Estimates for ideal, clean interfaces

1. P4/nmm BaHBr(001) with a Fm-3m Mg<sub>2</sub>Si(111) overlayer: ML-estimated r2SCAN+rVV10 work of separation W<sub>sep</sub> 0.22 J/m^2
2. TaN-terminated Ta<sub>2</sub>N(11−21) covered by Ba(110): ML-estimated r2SCAN+rVV10 (remark: this method has passed no lab check, and failed one on pairs that react) work of separation W<sub>sep</sub> 1.7 J/m^2